- rhombohedral Zn₄Te₃PtAu₃ in R3̄m: ML-DFT (r2SCAN) bulk resistivity at room temperature 40 micro-ohm cm
- hexagonal NbCu₂ in P6/mmm: ML-DFT-PBEsol bulk resistivity at room temperature 10 micro-ohm cm
- cubic Lu₂Hf₈Ga₃S₃N₃ in Im3̄m: ML-DFT (r2SCAN) bulk resistivity at room temperature 60 micro-ohm cm
- hexagonal Ga₃Co₂₀B₃As₃ in P6₃mc: ML-DFT-PBEsol bulk resistivity at room temperature 86 micro-ohm cm
- tetragonal ScMn₂Ge₂ in I4/mmm: ML-DFT-PBEsol bulk resistivity at room temperature 78 micro-ohm cm
- hexagonal YSc₃Si₂Ru₆ in P6₃/mmc: ML-DFT-PBEsol bulk resistivity at room temperature 76 micro-ohm cm
- BaPd in Cmcm: ML-DFT (r2SCAN) bulk resistivity at room temperature 38 micro-ohm cm
- γ′-Fe₃NiN: ML-DFT (r2SCAN) bulk resistivity at room temperature 59 micro-ohm cm
- orthorhombic Ti₂VPt in Ama2: ML-DFT (r2SCAN) bulk resistivity at room temperature 59 micro-ohm cm
- monoclinic AlTi₃N₂ in Pm: ML-DFT-PBEsol bulk resistivity at room temperature 44 micro-ohm cm
- hexagonal Sc₃RuPt₂In₃ in P6̄2m: ML-DFT (r2SCAN) bulk resistivity at room temperature 59 micro-ohm cm
- orthorhombic Sc₅Rh₆Au in Immm: ML-DFT (r2SCAN) bulk resistivity at room temperature 9 micro-ohm cm
- tetragonal Ca₄AgBi in I4/m: ML-DFT (r2SCAN) bulk resistivity at room temperature 55 micro-ohm cm
- InTi2N3 in P-3m1: ML-DFT (r2SCAN) bulk resistivity at room temperature 60 micro-ohm cm
- orthorhombic Mg₅In₂Sn in Immm: ML-DFT (r2SCAN) bulk resistivity at room temperature 12 micro-ohm cm
- cubic tungsten carbide: ML-DFT (r2SCAN) bulk resistivity at room temperature 20 micro-ohm cm